Estimates for ideal, clean interfaces

Compound	Theory	Work of separation [J/m²]
LiI (100) [Fm-3m]/SrSnO3 (010) [Pnma]	surrogate r2SCAN+rVV10	1.3
Ir4Si5 (100) [P21/m]/Ru (0001) [P63/mmc]	surrogate r2SCAN+rVV10	3.7